amorphous Ta0.7In0.3O2.2 on 4H-SiC / ML-r2SCAN with hybrid band edges (remark: a learned potential made the glass; this method failed a lab check) / CBO (Ta0.7In0.3O2.2 relative to 4H-SiC): 0.05 eV
amorphous B0.6Zn0.4O0.79N0.34 on GaN / ML-r2SCAN with hybrid band edges (remark: a learned potential made the glass; this method failed a lab check) / CBO (B0.6Zn0.4O0.79N0.34 relative to GaN): 2.33 eV
a-Si0.6B0.4O1.8–AlGaAs2 interface / ML-r2SCAN with hybrid band edges (remark: a learned potential made the glass; this method failed a lab check) / CBO (Si0.6B0.4O1.8 relative to AlGaAs2): 3.23 eV
a-Zr0.9Ca0.1O1.9–InAlAs2 interface / ML-r2SCAN with hybrid band edges (remark: a learned potential made the glass; this method failed a lab check) / CBO (Zr0.9Ca0.1O1.9 relative to InAlAs2): 1.43 eV
amorphous Sr0.5In0.5O1.5N0.17 on 4H-SiC / ML-r2SCAN with hybrid band edges (remark: a learned potential made the glass; this method failed a lab check) / CBO (Sr0.5In0.5O1.5N0.17 relative to 4H-SiC): -1.53 eV
a-La0.9Sc0.1O0.91N0.39–Si interface / ML-r2SCAN with hybrid band edges (remark: a learned potential made the glass; this method failed a lab check) / CBO (La0.9Sc0.1O0.91N0.39 relative to Si): 0.80 eV
amorphous Ti0.9Sr0.1O1.16N0.5 on GaN / ML-r2SCAN with hybrid band edges (remark: a learned potential made the glass; this method failed a lab check) / CBO (Ti0.9Sr0.1O1.16N0.5 relative to GaN): 0.30 eV
a-Al0.6Tb0.4O0.91N0.39–Ge interface / ML-r2SCAN with hybrid band edges (remark: a learned potential made the glass; this method failed a lab check; 4f levels left out) / CBO (Al0.6Tb0.4O0.91N0.39 relative to Ge): 2.22 eV
a-Sc0.6La0.4O1.8N0.2–Si interface / ML-r2SCAN with hybrid band edges (remark: a learned potential made the glass; this method failed a lab check) / CBO (Sc0.6La0.4O1.8N0.2 relative to Si): 1.48 eV
a-Ta0.8Ge0.2O1.6–GaN interface / ML-r2SCAN with hybrid band edges (remark: a learned potential made the glass; this method failed a lab check) / CBO (Ta0.8Ge0.2O1.6 relative to GaN): 1.23 eV
a-ZrTiO4–GaSb interface / ML-r2SCAN with hybrid band edges (remark: a learned potential made the glass; this method failed a lab check) / CBO (ZrTiO4 relative to GaSb): 1.11 eV
a-PNO5–1L WSe2 interface / ML-r2SCAN with hybrid band edges (remark: a learned potential made the glass; this method failed a lab check) / CBO (PNO5 relative to WSe2): 0.77 eV
a-Pr0.6Ta0.4O1.9–4H-SiC interface / ML-r2SCAN with hybrid band edges (remark: a learned potential made the glass; this method failed a lab check; 4f levels left out) / CBO (Pr0.6Ta0.4O1.9 relative to 4H-SiC): 0.33 eV
a-Si0.7Er0.3O1.85–InGaSb2 interface / ML-r2SCAN with hybrid band edges (remark: a learned potential made the glass; this method failed a lab check; 4f levels left out) / CBO (Si0.7Er0.3O1.85 relative to InGaSb2): 3.94 eV
a-ScYO3–1L MoTe2 interface / ML-r2SCAN with hybrid band edges (remark: a learned potential made the glass; this method failed a lab check) / CBO (ScYO3 relative to MoTe2): 2.75 eV
a-Tm0.7Si0.3O1.65–GaN interface / ML-r2SCAN with hybrid band edges (remark: a learned potential made the glass; this method failed a lab check; 4f levels left out) / CBO (Tm0.7Si0.3O1.65 relative to GaN): 2.30 eV
amorphous La0.9Hf0.1O1.13N0.28 on GaN / ML-r2SCAN with hybrid band edges (remark: a learned potential made the glass; this method failed a lab check) / CBO (La0.9Hf0.1O1.13N0.28 relative to GaN): 1.02 eV
amorphous Al0.9Ti0.1O1.55 on 4H-SiC / ML-r2SCAN with hybrid band edges (remark: a learned potential made the glass; this method failed a lab check) / CBO (Al0.9Ti0.1O1.55 relative to 4H-SiC): 0.72 eV
a-Sc0.9Sr0.1O1.45–SiGe interface / ML-r2SCAN with hybrid band edges (remark: a learned potential made the glass; this method failed a lab check) / CBO (Sc0.9Sr0.1O1.45 relative to SiGe): 2.08 eV
a-Si0.9Sc0.1O1.95–1L MoS2 interface / ML-r2SCAN with hybrid band edges (remark: a learned potential made the glass; this method failed a lab check) / CBO (Si0.9Sc0.1O1.95 relative to MoS2): 3.13 eV
a-P0.9Zr0.1O2.45–4H-SiC interface / ML-r2SCAN with hybrid band edges (remark: a learned potential made the glass; this method failed a lab check) / CBO (P0.9Zr0.1O2.45 relative to 4H-SiC): 4.36 eV
a-Hf0.9P0.1O2.05–4H-SiC interface / ML-r2SCAN with hybrid band edges (remark: a learned potential made the glass; this method failed a lab check) / CBO (Hf0.9P0.1O2.05 relative to 4H-SiC): 1.18 eV
amorphous Nb2O5 on AlGaAs2 / ML-r2SCAN with hybrid band edges (remark: a learned potential made the glass; this method failed a lab check) / CBO (Nb2O5 relative to AlGaAs2): -0.23 eV
amorphous Si0.6Hf0.4O1.45N0.36 on monolayer WS2 / ML-r2SCAN with hybrid band edges (remark: a learned potential made the glass; this method failed a lab check) / CBO (Si0.6Hf0.4O1.45N0.36 relative to WS2): 1.92 eV